Surrogate-model predictions

{"formula": "HfO2", "sg": "P21/c", "case": "Lu(i), q = +3, monoclinic", "xc": "ML-r2SCAN", "migration barrier [eV]": 2.25}
{"formula": "α-Al2O3", "sg": "R-3c", "case": "Fe atom occupying an Al site paired with Te in place of one O atom", "xc": "ML-estimated HSE06", "binding energy (positive if they attract) (Fermi level at the conduction band's bottom) [eV]": 0.96}